Machine-learning estimates, not calculations

With ML-predicted r2SCAN+rVV10, we obtain for a cubic Laves phase MgCu$_{2}$(110)/body-centered cubic Nb(110) stack a work of separation of 3.26 J/m².
With ML-predicted r2SCAN+rVV10, we obtain for a tetragonal Ta$_{2}$Si(101)/hexagonal Pm(0001) stack a work of separation of 3.06 J/m².